Surrogate-model predictions

* monoclinic zirconium(IV) oxide, pair made of a Nb substitutional on Zr and a B substitutional on Zr: ML-HSE complex binding energy (energy cost of separating the pair) for Fermi energy at mid-gap 0.49 eV
* β-trisilicon tetranitride in P6₃/m, #176, Sbᵢ migration, q = +1: ML-predicted r²SCAN migration barrier 0.09 eV
* monoclinic hafnium(IV) oxide, pair made of a vacant O site and a N substitutional on O: ML-HSE (remark: shallow levels aren't counted) E(1+/0) - E_VBM 4.04 eV
* α-aluminum(III) oxide in R3̄c, #167, pair made of a Zr substitutional on Al and a Cd substitutional on Al: estimated HSE complex binding energy (energy cost of separating the pair) for (Cd_Al-Zr_Al)× formed from Cd_Al′ + Zr_Al• 0.7 eV
* tetragonal strontium titanium trioxide in I4/mcm, #140, vacancy-assisted diffusion of substitutional Si on O sites, q = 0: ML-estimated r²SCAN migration barrier 2.17 eV
* rhombohedral perovskite lanthanum aluminium oxide, pair made of a P substitutional on La and an In substitutional on La: ML-predicted HSE complex binding energy (energy cost of separating the pair) for (In_La-P_La)′′ formed from In_La× + P_La′′ 0.31 eV
* sinoite (disilicon dinitride oxide), pair made of a Sn substitutional on Si and a F substitutional on O: estimated HSE complex binding energy (energy cost of separating the pair) for neutral pair from neutral constituents 1.54 eV
* hexagonal lanthanum sesquioxide in P3̄m1, #164, pair made of a S substitutional on O and a La-on-O antisite defect: ML-HSE (remark: shallow levels aren't counted) E(1+/1-) - E_VBM 3.76 eV
* α-quartz silicon(IV) oxide in P3₂21, #154, pair made of a Cu interstitial defect and a Zn substitutional on Si: ML-estimated HSE complex binding energy (energy cost of separating the pair) for (Zn_Si-Cuᵢ)′′′ formed from Zn_Si′′ + Cuᵢ′ -0.28 eV
* zincblende gallium(III) antimonide in F4̄3m, #216, vacancy-assisted diffusion of substitutional Ca on Ga sites, q = +2: ML-estimated HSE migration barrier 1.79 eV
* anatase titanium(IV) oxide in I4₁/amd, #141, pair made of a Cr interstitial defect and a Cu substitutional on Ti: ML-predicted HSE complex binding energy (energy cost of separating the pair) for (Cu_Ti-Crᵢ)••• formed from Cu_Ti′ + Crᵢ•••• 1.77 eV
* 2H-tungsten(IV) selenide, pair made of a Na interstitial defect and a Sc substitutional on W: ML-predicted HSE complex binding energy (energy cost of separating the pair) for (Sc_W-Naᵢ)× formed from Sc_W′ + Naᵢ• 0.55 eV
* cubic gallium monophosphide, pair made of an O substitutional on P and a F substitutional on P: ML-HSE complex binding energy (energy cost of separating the pair) for (F_P-O_P)•• formed from F_P• + O_P• 0.32 eV
* diamond (carbon), pair made of substitutional Be and substitutional Be: ML-HSE complex binding energy (energy cost of separating the pair) for Fermi energy at the conduction band edge -4.55 eV
* zincblende boron monoarsenide in F4̄3m, #216, Hᵢ migration, q = +1: ML-estimated r²SCAN migration barrier 0.74 eV
* zincblende aluminium arsenide in F4̄3m, #216, interstitial vanadium diffusion, q = +1: ML-r²SCAN migration barrier 1.16 eV
* monoclinic gallium sesquioxide, pair made of a Mo substitutional on Ga and a Hf substitutional on Ga: ML-predicted HSE (remark: shallow levels aren't counted) E(3+/2+) - E_VBM 1.69 eV
* C-type scandium sesquioxide, pair made of a Cl interstitial defect and a Cl interstitial defect: ML-predicted HSE complex binding energy (energy cost of separating the pair) for (Clᵢ-Clᵢ)•• formed from Clᵢ• + Clᵢ• 0.52 eV
* zinc-blende InP in F-43m, S on P's site next to interstitial Li: ML-estimated HSE (remark: shallow levels aren't counted) E(2+/0) - E_VBM 1.35 eV
* wurtzite AlN in P63mc, In on Al's site next to interstitial Ni: surrogate HSE complex binding energy (energy cost of separating the pair) for (In_Al-Niᵢ)× formed from In_Al× + Niᵢ× 0.15 eV
* SiC in P63mc, Sn migration by the vacancy mechanism, 4H, on C's site, paired with a vacancy of C, charge +2: estimated r²SCAN migration barrier 6.98 eV
* ZrSiO4 in I41/amd, N on O's site next to interstitial Ni: surrogate HSE complex binding energy (energy cost of separating the pair) for neutral pair from neutral constituents 2.23 eV
* wurtzite zinc monoxide, pair made of a Mn interstitial defect and a N substitutional on O: ML-predicted HSE complex binding energy (energy cost of separating the pair) for (N_O-Mnᵢ)•• formed from N_O× + Mnᵢ•• 1.77 eV
* sphalerite zinc monoselenide, pair made of a Li substitutional on Zn and a C substitutional on Se: ML-estimated HSE complex binding energy (energy cost of separating the pair) for Fermi energy at mid-gap -0.42 eV
* wurtzite GaN in P63mc, Ge on Ga's site next to interstitial Be: surrogate HSE complex binding energy (energy cost of separating the pair) for neutral pair from neutral constituents 0 eV
* HfZrO4 in Pc, Fe migration by the interstitial mechanism, ordered ferroelectric, charge +2: ML-predicted r²SCAN migration barrier 2.42 eV
* diamond cubic Si in Fd-3m, N on Si's site next to interstitial Si: surrogate HSE (remark: shallow levels aren't counted) E(1+/1-) - E_VBM 0.66 eV
* 2H-moly disulfide, pair made of a Cr interstitial defect and a F substitutional on S: ML-HSE (remark: shallow levels aren't counted) E(1+/0) - E_VBM 1.23 eV
* InGaZnO₄ (indium gallium zinc oxide) in P2/m, #10, pair made of an Y substitutional on Zn and a Re substitutional on In, ordered arrangement of the alloy atoms: ML-estimated HSE complex binding energy (energy cost of separating the pair) for neutral pair from neutral constituents 0.19 eV
* CuAu-I ordered GaInAs₂, pair made of a N interstitial defect and a Mg substitutional on Ga, ordered arrangement of the alloy atoms: ML-predicted HSE complex binding energy (energy cost of separating the pair) for neutral pair from neutral constituents 1.02 eV
* diamond-cubic germanium, pair made of a H interstitial defect and substitutional O: ML-predicted HSE complex binding energy (energy cost of separating the pair) for (O_Ge-Hᵢ)• formed from O_Ge× + Hᵢ• 2.05 eV
* wurtzite beryllium monoxide, pair made of a Hf substitutional on Be and a Be-on-O antisite defect: ML-HSE (remark: shallow levels aren't counted) E(1-/2-) - E_VBM 7.23 eV